Surrogate-model predictions

We ran ML-r2SCAN+rVV10 on RuAl(110) on SrO(110) (rock salt structure) (remark: this method failed a lab check: a work of adhesion's change between two substrates) and found that its work of separation is 1.46 J/m².
We ran ML-r2SCAN+rVV10 on R-3c LaAlO3(01-12) on Fm-3m RbF(100) and found that its work of separation is 0.63 J/m².
We ran ML-r2SCAN+rVV10 on Pm-3m TmMg(100) on I4/mmm TiAl<sub>3</sub>(101) and found that its work of separation is 2.84 J/m².
When P6<sub>3</sub>/mmc La(0001) on P-3m1 CaMg<sub>2</sub>Bi<sub>2</sub>(10-11) is calculated with ML-r2SCAN+rVV10 (remark: this method failed a lab check: work of separation), the work of separation is 1.2 J/m².
We ran ML-r2SCAN+rVV10 on P4<sub>2</sub>/nmc Nb<sub>4</sub>O<sub>5</sub>(100) on P-4m2 InGaP<sub>2</sub>(112) [zincblende (110)] (remark: this method failed a lab check: work of separation) and found that its work of separation is 2.32 J/m².
We ran ML-r2SCAN+rVV10 on Fm-3m Ag(110) on Imma NiFe2O4(100) [spinel (110)] (remark: this method failed a lab check: work of separation) and found that its work of separation is 1.27 J/m².
When R-3m Ti<sub>5</sub>Al<sub>2</sub>C<sub>3</sub>(0001) on R-3 MgTiO<sub>3</sub>(0001) is calculated with ML-r2SCAN+rVV10 (remark: this method failed a lab check: work of separation), the work of separation is 3.48 J/m².
We ran ML-r2SCAN+rVV10 on Pnma GeSe(100) on R3m RbIO3(11-20) and found that its work of separation is 0.32 J/m².
We ran ML-r2SCAN+rVV10 on P6<sub>2</sub>22 CrSi<sub>2</sub>(10-10) on Pnma YF<sub>3</sub>(010) and found that its work of separation is 0.87 J/m².
We ran ML-r2SCAN+rVV10 on Fm-3m RbH(100) on P42/mnm SnO2(100) and found that its work of separation is 0.55 J/m².
When Fm-3m Ag(110) on Pm-3m SrTiO<sub>3</sub>(100) is calculated with ML-r2SCAN+rVV10 (remark: this method failed a lab check: work of separation), the work of separation is 1.05 J/m².
When the AgMg(110)/LaGaO<sub>3</sub>(100) interface is calculated with ML-r2SCAN+rVV10 (remark: this method failed a lab check: a work of adhesion's change between two substrates), the work of separation is 1.36 J/m².
When R-3m Y<sub>2</sub>C(0001) on Fm-3m Pb(100) is calculated with ML-r2SCAN+rVV10, the work of separation is 1.97 J/m².
When P63/mmc Lu(10-11) on P63mc ZnO(10-10) is calculated with ML-r2SCAN+rVV10 (remark: this method failed a lab check: work of separation), the work of separation is 3.18 J/m².
When the In(101)/KCl(001) interface is calculated with ML-r2SCAN+rVV10 (remark: this method failed a lab check: a work of adhesion's change between two substrates), the work of separation is 0.24 J/m².
We ran ML-r2SCAN+rVV10 on C2/m Pt<sub>3</sub>Si(10-1) on Cmc2<sub>1</sub> BaZnF<sub>4</sub>(110) (remark: this method failed a lab check: work of separation) and found that its work of separation is 1.19 J/m².
When R-3m HgIn(10-14) on Fm-3m YSe(100) is calculated with ML-r2SCAN+rVV10, the work of separation is 1.16 J/m².
We ran ML-r2SCAN+rVV10 on Pnma IrSi(101) on Fm-3m NaF(100) (remark: this method failed a lab check: work of separation) and found that its work of separation is 0.52 J/m².
We ran ML-r2SCAN+rVV10 on I-42d CuBSe<sub>2</sub>(101) on R-3m BaSiF<sub>6</sub>(11-20) and found that its work of separation is 0.32 J/m².
When Pm-3m PrCd(100) on Pm-3m SrTl(100) is calculated with ML-r2SCAN+rVV10, the work of separation is 1.68 J/m².
We ran ML-r2SCAN+rVV10 on Fm-3m CaF2(111) on Fm-3m Ar(111) and found that its work of separation is 0.17 J/m².
When Ca(001) on MgAl2O4(001) (spinel structure) is calculated with ML-r2SCAN+rVV10 (remark: this method failed a lab check: a work of adhesion's change between two substrates), the work of separation is 0.6 J/m².
We ran ML-r2SCAN+rVV10 on Pm-3m ScPd<sub>3</sub>(100) on Pm-3m TiRu(100) and found that its work of separation is 4.47 J/m².
We ran ML-r2SCAN+rVV10 on Pmmn TaNi<sub>3</sub>(100) on I4/mmm Bi<sub>2</sub>O<sub>2</sub>Te(101) (remark: this method failed a lab check: work of separation) and found that its work of separation is 2.13 J/m².